Machine-learning estimates, not calculations

monoclinic ZrO2, 1NN complex of interstitial Na with interstitial H by surrogate HSE06 (remark: shallow levels aren't counted) -> (+2/0) level measured from the valence band maximum 3.73 eV
SnO2 (P42/mnm), interstitially diffusing Ga [+1], rutile by ML-r2SCAN -> migration energy 0.55 eV
4H-SiC, nearest-neighbour pair of a single C interstitial and a single Te atom replacing Si by ML-estimated HSE06 (remark: shallow levels aren't counted) -> 0/-1 level, VBM-referenced 3.11 eV
litharge-type SnO, complex of a C_O substitution and a F_i interstitial by surrogate HSE06 (remark: shallow levels aren't counted) -> (+1/-1) level measured from the valence band maximum 0.55 eV
monoclinic HfO2, substitutional Be on the Hf site directly beside the Ca-on-Hf substitution by surrogate HSE06 (remark: shallow levels aren't counted) -> ε(+1/0) − E_V 0.6 eV
cubic diamond (C), complex of Sn replacing a C atom and a Na_i interstitial by surrogate HSE06 -> binding energy (positive if they attract) (Fermi level at the valence band's top) 0.03 eV
crystalline InGaZnO4, with Ga and Zn ordered in rows, As_Zn-Si_Ga pair by ML-estimated HSE06 -> binding energy of the complex formed via As_Zn(+3) + Si_Ga(+1) → As_Zn–Si_Ga(+4) -0.84 eV
bixbyite In2O3 (Ia-3), complex of a Cu interstitial and an O atom at an interstitial site by ML-HSE06 -> binding energy (positive if they attract) (Cu_i(+1) + O_i(-2) → Cu_i–O_i(-1)) 1.35 eV
zinc-blende InP, Ba substituting for In paired with Mn in place of one In atom by surrogate HSE06 -> association energy for Ba_In(-1) + Mn_In(-1) → Ba_In–Mn_In(-2) -0.09 eV
silicon, 1NN complex of Cr at an interstitial site with a single Si vacancy by estimated HSE06 (remark: shallow levels aren't counted) -> transition level above valence band (0/-1) 0.75 eV
α-quartz SiO2, O interstitial directly beside the C_O substitutional defect by ML-estimated HSE06 (remark: shallow levels aren't counted) -> thermodynamic charge transition level (-1/-2) from the valence band 6.69 eV
argutite (GeO2), Li on Ge's site next to Si on O's site by surrogate HSE06 -> binding energy for Li_Ge(-3) + Si_O(+2) → Li_Ge–Si_O(-1) 3.96 eV
wurtzite AlN (P63mc), vacant nitrogen site paired with interstitial carbon by ML-predicted HSE06 (remark: shallow levels aren't counted) -> transition level above valence band (+1/0) 3 eV
tetragonal SrTiO3 (I4/mcm), single Ge atom replacing Sr and interstitial Be side by side by ML-HSE06 (remark: shallow levels aren't counted) -> energy of the +2/0 transition above the valence band top 3.15 eV
SiGe, ordered as zinc blende (the real alloy is random), boron in place of one germanium atom paired with a fluorine atom occupying a germanium site by ML-predicted HSE06 (remark: shallow levels aren't counted) -> energy of the +1/0 transition above the valence band top 0.48 eV
periclase (MgO), F_i interstitial paired with a Mn_i interstitial by surrogate HSE06 -> binding energy, neutral complex from neutral partners 4.26 eV
α-Al2O3 (R-3c), single F atom replacing O next to a single As atom replacing O by surrogate HSE06 (remark: shallow levels aren't counted) -> ε(+4/+3) − E_V 1.13 eV
sphalerite ZnSe, nickel at a zinc site next to interstitial lithium by surrogate HSE06 -> energy released by the reaction Ni_Zn(-2) + Li_i(+1) → Ni_Zn–Li_i(-1) 0.99 eV
β-Si3N4, vacancy left by a missing Si atom as a nearest neighbour of an interstitial K atom by ML-HSE06 -> binding energy for v_Si(-2) + K_i(+1) → v_Si–K_i(-1) 3.28 eV
β-Ga2O3, Ag on Ga's site next to interstitial Li by ML-estimated HSE06 -> binding energy (positive if they attract) (Ag_Ga(-2) + Li_i(+1) → Ag_Ga–Li_i(-1)) 1.34 eV
zinc-blende GaP (F-43m), In in place of one Ga atom next to Sn at a Ga site by ML-predicted HSE06 -> Fermi-level-dependent binding energy at the conduction band's bottom 0 eV
LaAlO3 (R-3c), Hf migration by the interstitial mechanism, rhombohedral, charge +2 by ML-predicted r2SCAN -> energy barrier for diffusion (excluding formation) 1.75 eV
HfZrO4 (Pc), Al substituting for Zr paired with Be in place of one Zr atom, an ordered alloy by ML-estimated HSE06 -> binding energy of the complex formed via Al_Zr(-1) + Be_Zr(0) → Al_Zr–Be_Zr(-1) 1.16 eV
wurtzite ZnO, diffusing H interstitials carrying total charge -1 by ML-estimated r2SCAN -> migration energy 1.02 eV